Estimated by a model fitted to DFT

Pd atom at an interstitial site with charge 0 in HfO2 in Pca21 (polar orthorhombic) was studied in ML-estimated HSE06, where its hopping barrier for long-range diffusion equals 1.17 eV. As migration by the vacancy mechanism in Y2O3 in Ia-3 (bixbyite, on Y's site, paired with a vacancy of Y, charge -3) was studied in ML-estimated HSE06, where its energy barrier for diffusion (excluding formation) equals 2.54 eV.